Estimates, from a fitted model

# ML-estimated bandgap [eV]
SrGeMoO6: 3.27
CuSbSCl2: 1.72
K2HfO3: 5.11
Ni3O4V: 1.73
CaH8O5: 6.73
Ba5Au3O9F: 2.36
Ce8As2S15: 2.11
Cu0.5Ga2.03S1.97: 2.19
Cs2SnBr3.1Cl2.9: 3.51
Sn2Sb2S4Se: 1.17
Si15P2W3O15: 2.70
TlTi2Cl2O: 0.84
Br3CdK: 4.05
Eu2BeS6Se2O: 1.63
CsPbBr2.9Cl0.1: 2.38
Cu11MgO22Rb3Sn6: 2.03
CsTb9(Cd2Te9)2: 1.21
Li1.5Cu0.5ZnSnS4: 2.07
Cs2NaErBr6: 5.53
Ag0.75K0.25GeAsSe: 1.23
RbInO6: 3.28
ZnTi2(PO5)2 [P21/c]: 3.40
Cs2BiAgI0.43Br5.57 [Fm-3m]: 2.19
BaCr2MoRh2O9: 1.20
KTb2CuSe4 [Cmcm]: 1.62
Ge0.15Pb0.85O: 2.51
Y0.3Ho0.7B66: 0.88
SrSn0.91Al0.09O3: 4.35
K3Au2AsSe11: 1.55
NaCN0.97Ge0.03: 5.55
Y0.75La2.25WCl3O6: 3.76
SnSb2O0.4Te3.6: 0.46